At the ML-hybrid DFT (HSE06) level, K2ScNpSe4 (space group P2/m, monoclinic) shows an estimated band-gap energy of 1.30 eV.
At the ML-DFT (r2SCAN) level, the (21-30) surface of CaLaNb4Cu6 (space group P6/mmm) shows a WF of 3.45 eV.
According to ML-r2SCAN+rVV10, the (100) surface of SnGeTeS (space group P21/m) has an E_vac − E_VBM of 4.56 eV.
According to ML-r2SCAN+rVV10, amorphous Te-Se-Si-Al (22 at.% Se, 18 at.% Si and 6 at.% Al, balance Te) (remark: a learned potential made the glass) has a Young's modulus of 16.3 GPa.